Task: estimate the ML-r²SCAN+rVV10 result for silicon boron aluminum oxide glass (Si0.76B0.15Al0.09O1.88) (remark: a learned potential made the glass).
Answer: modulus of elasticity 61 GPa

Q: What does ML-r²SCAN+rVV10 give for barium silicon oxide glass (Si/(Ba+Si) = 0.48) (remark: a learned potential made the glass)?
A: The modulus of elasticity is 51 GPa.

Q: What does ML-r²SCAN+rVV10 give for lanthanum scandium titanium boron oxide glass (Sc/(La+Sc+Ti+B) = 0.29, Ti/(La+Sc+Ti+B) = 0.26, B/(La+Sc+Ti+B) = 0.13) (remark: a learned potential made the glass)?
A: The modulus of elasticity is 98 GPa.

Q: What does ML-r²SCAN+rVV10 give for amorphous TiNbOx (Ti:Nb = 87:13) (remark: a learned potential made the glass)?
A: The modulus of elasticity is 117 GPa.

Task: estimate the ML-r²SCAN+rVV10 result for amorphous As2Se98 (remark: a learned potential made the glass).
Answer: modulus of elasticity 11 GPa

Task: estimate the ML-r²SCAN+rVV10 result for amorphous Ti68Ta17Al15 oxide (remark: a learned potential made the glass).
Answer: modulus of elasticity 120 GPa

Q: What does ML-r²SCAN+rVV10 give for indium strontium magnesium germanium oxide glass (Sr/(In+Sr+Mg+Ge) = 0.22, Mg/(In+Sr+Mg+Ge) = 0.2, Ge/(In+Sr+Mg+Ge) = 0.15) (remark: a learned potential made the glass)?
A: The modulus of elasticity is 86 GPa.

Task: estimate the ML-DFT-r2SCAN result for amorphous Fe60P22Si18 (remark: a learned potential made the glass; the modulus is about 15% above a fully relaxed glass's).
Answer: modulus of elasticity 164 GPa

Task: estimate the ML-r²SCAN+rVV10 result for amorphous Si92Al8 oxynitride with 43% N (remark: a learned potential made the glass).
Answer: modulus of elasticity 151 GPa

Q: What does ML-r²SCAN+rVV10 give for tellurium boron titanium oxide glass (Te0.83B0.13Ti0.04O1.935) (remark: a learned potential made the glass)?
A: The modulus of elasticity is 47 GPa.

Task: estimate the ML-r²SCAN+rVV10 result for SnON glass (37.5 at.% Sn, 37.5 at.% O and 25 at.% N) (remark: a learned potential made the glass).
Answer: modulus of elasticity 109 GPa

Task: estimate the ML-r²SCAN+rVV10 result for Se-As-Ge-S glass (35 at.% As, 15 at.% Ge and 14 at.% S, balance Se) (remark: a learned potential made the glass).
Answer: modulus of elasticity 18 GPa

Task: estimate the ML-r²SCAN+rVV10 result for Si0.493C0.338N0.169:H glass (29 at.% H, 1.874 g/cm3) (remark: a learned potential made the glass).
Answer: modulus of elasticity 91 GPa

Task: estimate the ML-r²SCAN+rVV10 result for amorphous Sn36Zn28Mg27In9 oxide (remark: a learned potential made the glass).
Answer: modulus of elasticity 120 GPa

Q: What does ML-r²SCAN+rVV10 give for amorphous Al56Hf23Si21 oxide (remark: a learned potential made the glass)?
A: The modulus of elasticity is 130 GPa.

Task: estimate the ML-r²SCAN+rVV10 result for amorphous Si84Co16 oxynitride with 94% N (remark: a learned potential made the glass).
Answer: modulus of elasticity 232 GPa

Q: What does ML-r²SCAN+rVV10 give for amorphous C93In7 oxide (remark: a learned potential made the glass)?
A: The modulus of elasticity is 40 GPa.

Q: What does ML-r²SCAN+rVV10 give for boron tin titanium aluminum oxide glass (Sn/(B+Sn+Ti+Al) = 0.16, Ti/(B+Sn+Ti+Al) = 0.1, Al/(B+Sn+Ti+Al) = 0.04) (remark: a learned potential made the glass)?
A: The modulus of elasticity is 49 GPa.

Q: What does ML-r²SCAN+rVV10 give for amorphous Ge21Sb33P46 (remark: a learned potential made the glass)?
A: The modulus of elasticity is 41 GPa.

Task: estimate the ML-r²SCAN+rVV10 result for Se-Te-Ge glass (37 at.% Te and 23 at.% Ge, balance Se) (remark: a learned potential made the glass).
Answer: modulus of elasticity 17 GPa

Q: What does ML-r²SCAN+rVV10 give for tantalum lanthanum oxide glass (La/(Ta+La) = 0.34) (remark: a learned potential made the glass)?
A: The modulus of elasticity is 85 GPa.

Task: estimate the ML-r²SCAN+rVV10 result for SiAlYON glass (14.7 at.% Si, 12 at.% Al, 12 at.% Y, 53.4 at.% O and 8 at.% N) (remark: a learned potential made the glass).
Answer: modulus of elasticity 113 GPa

Task: estimate the ML-r²SCAN+rVV10 result for silicon aluminum hafnium titanium oxide glass (Al/(Si+Al+Hf+Ti) = 0.23, Hf/(Si+Al+Hf+Ti) = 0.21, Ti/(Si+Al+Hf+Ti) = 0.07) (remark: a learned potential made the glass).
Answer: modulus of elasticity 89 GPa

Q: What does ML-r²SCAN+rVV10 give for amorphous Ge30Ga8Te40Se22 (remark: a learned potential made the glass)?
A: The modulus of elasticity is 24 GPa.

Q: What does ML-r²SCAN+rVV10 give for amorphous Si61Ni39 oxide (remark: a learned potential made the glass)?
A: The modulus of elasticity is 69 GPa.

Q: What does ML-r²SCAN+rVV10 give for SiLaON glass (35 at.% Si, 3.9 at.% La, 31.8 at.% O and 29.3 at.% N) (remark: a learned potential made the glass)?
A: The modulus of elasticity is 140 GPa.

Q: What does ML-r²SCAN+rVV10 give for amorphous Zr52Pb48 oxynitride with 46% N (remark: a learned potential made the glass)?
A: The modulus of elasticity is 75 GPa.

Task: estimate the ML-r²SCAN+rVV10 result for C-H-Hf glass (25 at.% H and 9 at.% Hf, balance C, 1.723 g/cm3) (remark: a learned potential made the glass).
Answer: modulus of elasticity 104 GPa

Q: What does ML-r²SCAN+rVV10 give for amorphous Hf65Co35 oxynitride with 50% N (remark: a learned potential made the glass)?
A: The modulus of elasticity is 150 GPa.

Q: What does ML-r²SCAN+rVV10 give for amorphous Pd oxide (remark: a learned potential made the glass)?
A: The modulus of elasticity is 76 GPa.

Task: estimate the ML-r²SCAN+rVV10 result for Hf-Si-O glass (cation ratio Hf:Si = 74:26) (remark: a learned potential made the glass).
Answer: modulus of elasticity 122 GPa

Q: What does ML-r²SCAN+rVV10 give for Ge-Sb-Te-S glass (32 at.% Sb, 13 at.% Te and 4 at.% S, balance Ge) (remark: a learned potential made the glass)?
A: The modulus of elasticity is 44 GPa.